an ML model of a dielectric-dependent hybrid with spin–orbit coupling gives SrHf$_x$Ti$_{1-x}$O$_3$ (x = 0.75)/Sr$_x$Pb$_{1-x}$TiO$_3$ (x = 0.5) (substrate: SrTiO$_3$(001)) (remark: this method failed a lab check) a VBM of the first layer relative to the second layer of -1.4 eV. ML-HSE06 predicts that a (100)-oriented surface of barium aluminum pentafluoride (BaAlF$_5$) [P2$_1$/c] (from the bulk band edges) has an E$_{vac}$ − E$_{VBM}$ of 9.3 eV. an ML model of a learned potential gives amorphous Si64Y32Al4 oxynitride with 24% N a specific mass of 3.5 g/cm^3. ML-r2SCAN predicts that the Si(111)/Cr$_3$Ga interface has an interfacial energy of 0.9 J m⁻². ML-r2SCAN+rVV10 gives Ag(100) on CaNb$_2$O$_4$(100) (remark: this method failed a lab check) an interface separation energy of 1.3 J m⁻². ML-r2SCAN with HSE06 band edges gives chromium on the sulfur site (Cr$_{S}$) in C$_{10}$H$_{10}$N$_4$O$_4$S$_2$ [P2$_1$/c] (remark: further charges may be stable) a charge-state transition level (+/0) referenced to the VBM of 1.1 eV. ML-r2SCAN+rVV10 gives the Ca$_2$SnBi$_6$ (31-2) surface [C2/m] a work function Φ of 3.9 eV. ML-r2SCAN gives amorphous Al79Mg21 oxide (remark: a learned potential made the glass) a formation energy of -3.1 eV/atom. ML-r2SCAN+U+rVV10 predicts that monoclinic KTi2Cl7 [No. 13] has a formation energy of -2.0 eV/atom. ML-r2SCAN predicts that the Ga$_2$AsSb(110)/Mg$_2$La interface has an interfacial energy of -1.3 J m⁻². ML-r2SCAN predicts that Nb$_3$Fe$_2$Ge$_7$ [P422] has a ħω_p of 1.8 eV. ML-r2SCAN gives Mg$_2$Co$_2$H [P3m1] an incompressibility of 83 GPa. ML-r2SCAN predicts that amorphous SiO2/HfO2 with an oxide layer of 50% Nb and 50% Ga (remark: a learned potential made the glass; this method failed a lab check; the HfO2 is largely crystalline) has a gate threshold voltage shift of 0.00 V. ML-r2SCAN gives ScMo$_2$Al [P4mm] a G-modulus of 86 GPa. ML-LDA predicts that the Cu$_2$PtGa (102) surface [Pmmn] has a work function Φ of 5.0 eV. ML-r2SCAN gives the (001) surface of Mg5HgGa2 [I4/mcm] a surface energy γ of 0.7 J m⁻². ML-r2SCAN+rVV10 predicts that glassy GaGeSe (atomic ratio Ga:Ge:Se = 24:3:73) (remark: a learned potential made the glass) has a formation energy of -0.3 eV/atom. ML-r2SCAN gives SrNbMoO$_6$ [Cccm] (at 300 K) a lattice thermal conductivity κ$_{pure}$ of isotopically pure material of 3 W/m·K. ML-r2SCAN predicts that MgMn(CN$_2$)$_2$ [R-3m] (at 300 K) has a lattice thermal conductivity κ$_{pure}$ of isotopically pure material of 11 W/m·K. ML-r2SCAN+rVV10 gives glassy Y$_{20.4}$La$_{17.2}$Al$_{2.4}$O$_{60}$ (remark: a learned potential made the glass) a gravimetric density of 5.5 g/cm^3. ML-PBEsol gives Ga2Ir [Cmcm] a ρ(300 K) of 22 micro-ohm cm. ML-r2SCAN gives the InAs(100)/VAu$_2$ interface an interfacial energy of 0.7 J m⁻². ML-r2SCAN with HSE06 band edges predicts that the AlSb(110)/ScCu$_2$Ga interface (remark: this method failed a lab check) has an electron Schottky barrier of 0.7 eV. ML-r2SCAN predicts that CdInAlHfN$_4$ [I-4] has an incompressibility of 157 GPa.